Predictions of a model fitted to DFT for possibly hypothetical materials (not simulated directly).

the junction between GeSn (Sn content 12.5%) and Si0.09375Ge0.78125Sn0.125 on a (001) In0.5Ga0.5As substrate was studied in ML-HSE06 + SOC (remark: this method failed a lab check), where its electron barrier from the first layer into the second equals 0.1 eV.
the junction between Al0.625Ga0.375As0.25Sb0.75 and InAlAs (In content 75%) on a (001) GaSb substrate was studied in ML-HSE06 + SOC (remark: this method failed a lab check), where its electron barrier from the first layer into the second equals -0.9 eV.
the junction between InAlP (In content 75%) and GaAsSb (Sb content 37.5%) on a (001) GaAs substrate was studied in ML-HSE06 + SOC (remark: this method failed a lab check), where its electron barrier from the first layer into the second equals -0.1 eV.
Within ML-HSE06 + SOC, the junction between InAlAs (In content 93.75%) and InAsP (P content 50%) on a (001) GaSb substrate (remark: this method failed a lab check) is found to have an electron barrier from the first layer into the second of 0.2 eV.
Within ML-HSE06 + SOC, Al0.9375Ga0.0625N/In0.125Al0.75Ga0.125N on GaN(0001) (remark: this method failed a lab check) is found to have an electron barrier from the first layer into the second of -0.8 eV.
the junction between In0.0625Al0.4375Ga0.5N and GaN on a (0001) AlN substrate was studied in ML-HSE06 + SOC (remark: this method failed a lab check), where its electron barrier from the first layer into the second equals -0.3 eV.
Within ML-HSE06 + SOC, the junction between GaAsSb (Sb content 37.5%) and AlSb on a (001) GaP0.0625Sb0.9375 substrate (remark: this method failed a lab check) is found to have an electron barrier from the first layer into the second of 0.9 eV.
the junction between InAlP (In content 62.5%) and In0.625Al0.375As0.8125P0.1875 on a (001) InP substrate was studied in ML-HSE06 + SOC (remark: this method failed a lab check), where its electron barrier from the first layer into the second equals -0.4 eV.
Within ML-HSE06 + SOC, the junction between AlAs and In0.875Ga0.125As0.6875P0.3125 on a (001) InP substrate (remark: this method failed a lab check) is found to have an electron barrier from the first layer into the second of -0.6 eV.
the junction between AlAsP (P content 75%) and Zn0.4375Cd0.1875Mg0.375Se on a (001) InP substrate was studied in ML-HSE06 + SOC (remark: this method failed a lab check), where its electron barrier from the first layer into the second equals 0.2 eV.
the junction between GaAs and In0.3125Ga0.6875As0.3125P0.6875 on a (001) GaAs substrate was studied in ML-HSE06 + SOC (remark: this method failed a lab check), where its electron barrier from the first layer into the second equals 0.1 eV.
Within ML-HSE06 + SOC, the junction between AlAs and Zn0.875Cd0.125S0.3125Se0.6875 on a (001) GaAs substrate (remark: this method failed a lab check) is found to have an electron barrier from the first layer into the second of -0.3 eV.
the junction between AlGaAs (Al content 50%) and HgZnTe (Hg content 12.5%) on a (110) In0.1875Ga0.8125As substrate was studied in ML-HSE06 + SOC (remark: this method failed a lab check), where its electron barrier from the first layer into the second equals 0.1 eV.
Within ML-HSE06 + SOC, In0.5Ga0.5As/GaP0.375Sb0.625 on GaAs(001) (remark: this method failed a lab check) is found to have an electron barrier from the first layer into the second of 0.6 eV.
the junction between In0.6875Al0.3125As0.5625Sb0.4375 and AlAsSb (Sb content 68.75%) on a (001) In0.125Al0.875Sb substrate was studied in ML-HSE06 + SOC (remark: this method failed a lab check), where its electron barrier from the first layer into the second equals 0.6 eV.
the junction between AlGaSb (Al content 37.5%) and AlSb on a (110) AlP substrate was studied in ML-HSE06 + SOC (remark: this method failed a lab check), where its electron barrier from the first layer into the second equals -0.1 eV.
Within ML-HSE06 + SOC, the junction between InGaP (In content 43.75%) and ZnSTe (Te content 43.75%) on a (001) GaAs substrate (remark: this method failed a lab check) is found to have an electron barrier from the first layer into the second of 0.3 eV.
Within ML-HSE06 + SOC, the junction between CdTe and AlGaSb (Al content 12.5%) on a (110) Zn0.5625Cd0.4375Te substrate (remark: this method failed a lab check) is found to have an electron barrier from the first layer into the second of -0.3 eV.
the junction between SiGe (Ge content 96.875%) and SiGe (Ge content 50%) on a (001) In0.6875Al0.3125P substrate was studied in ML-HSE06 + SOC (remark: this method failed a lab check), where its electron barrier from the first layer into the second equals -0.2 eV.
the junction between GaAsSb (Sb content 31.25%) and In0.9375Al0.0625P0.625Sb0.375 on a (001) InP substrate was studied in ML-HSE06 + SOC (remark: this method failed a lab check), where its electron barrier from the first layer into the second equals 0.0 eV.
the junction between GaSb and HgZnTe (Hg content 25%) on a (001) GaSb substrate was studied in ML-HSE06 + SOC (remark: this method failed a lab check), where its electron barrier from the first layer into the second equals 0.2 eV.
In0.25Ga0.75As0.375P0.625/Al0.25Ga0.75As0.4375P0.5625 on GaAs(001) was studied in ML-HSE06 + SOC (remark: this method failed a lab check), where its electron barrier from the first layer into the second equals 0.1 eV.
Within ML-HSE06 + SOC, the junction between In0.25Al0.1875Ga0.5625As and GaP on a (001) AlP substrate (remark: this method failed a lab check) is found to have an electron barrier from the first layer into the second of 0.2 eV.
the junction between InAlSb (In content 81.25%) and InSb on a (001) In0.625Al0.375Sb substrate was studied in ML-HSE06 + SOC (remark: this method failed a lab check), where its electron barrier from the first layer into the second equals -0.2 eV.
the junction between GaAs0.5625P0.125Sb0.3125 and Hg0.1875Zn0.6875Mg0.125Se on a (110) InP substrate was studied in ML-HSE06 + SOC (remark: this method failed a lab check), where its electron barrier from the first layer into the second equals -0.1 eV.
Within ML-HSE06 + SOC, the junction between InAsP (P content 31.25%) and In0.4375Ga0.5625As0.75Sb0.25 on a (001) InAs0.625P0.375 substrate (remark: this method failed a lab check) is found to have an electron barrier from the first layer into the second of 0.1 eV.
Within ML-HSE06 + SOC, the junction between MgS and In0.3125Al0.1875Ga0.5P on a (110) GaAs0.125P0.875 substrate (remark: this method failed a lab check) is found to have an electron barrier from the first layer into the second of -0.3 eV.
In0.25Ga0.75As0.3125P0.6875/GaAs on In0.25Al0.75As(001) was studied in ML-HSE06 + SOC (remark: this method failed a lab check), where its electron barrier from the first layer into the second equals -0.2 eV.
Within ML-HSE06 + SOC, the junction between GaAsP (P content 31.25%) and AlGaAs (Al content 56.25%) on a (001) GaAs substrate (remark: this method failed a lab check) is found to have an electron barrier from the first layer into the second of 0.2 eV.
the junction between In0.1875Ga0.8125As0.1875P0.8125 and AlAs on a (001) GaAs substrate was studied in ML-HSE06 + SOC (remark: this method failed a lab check), where its electron barrier from the first layer into the second equals -0.1 eV.
Within ML-HSE06 + SOC, the junction between Al0.875Ga0.125As0.1875P0.8125 and AlGaP (Al content 18.75%) on a (110) Ge substrate (remark: this method failed a lab check) is found to have an electron barrier from the first layer into the second of 0.2 eV.
Within ML-HSE06 + SOC, the junction between InGaAs (In content 31.25%) and In0.6875Ga0.3125As0.0625P0.9375 on a (001) GaAs substrate (remark: this method failed a lab check) is found to have an electron barrier from the first layer into the second of 0.2 eV.